Compound	Theory	Remark	Electron barrier [eV]
monolayer SnS2 on HfN(100)	ML-r2SCAN+rVV10 with HSE06 band edges	this method failed a lab check	0.20
1L BiOCl contacted by Tl(0001)	ML-r2SCAN+rVV10 with HSE06 band edges	this method failed a lab check	-0.42
1L MoS2 contacted by Ta2Se	ML-r2SCAN+rVV10 with HSE06 band edges	this method failed a lab check	0.15
1L α-In2Se3 (tetrahedral In down) contacted by Td-MoTe2	ML-r2SCAN+rVV10 with HSE06 band edges	this method failed a lab check	0.81
1L SnSe contacted by Ta2Se	ML-r2SCAN+rVV10 with HSE06 band edges	this method failed a lab check	0.63
1L BiOI contacted by ZrSiS	ML-r2SCAN+rVV10 with HSE06 band edges	this method failed a lab check	0.03
monolayer MoS2 on Ru(10-10)	ML-r2SCAN+rVV10 with HSE06 band edges	this method failed a lab check	0.83
1L PtS2 contacted by Y(0001)	ML-r2SCAN+rVV10 with HSE06 band edges	this method failed a lab check	1.57
1L Bi2Se3 contacted by V(110)	ML-r2SCAN+rVV10 with HSE06 band edges	this method failed a lab check	-0.40
monolayer SnS on AuIn2(111)	ML-r2SCAN+rVV10 with HSE06 band edges	this method failed a lab check	0.83
1L GaS contacted by NbN(100)	ML-r2SCAN+rVV10 with HSE06 band edges	this method failed a lab check	0.33
1L SnS contacted by NiSi2(110)	ML-r2SCAN+rVV10 with HSE06 band edges	this method failed a lab check	1.14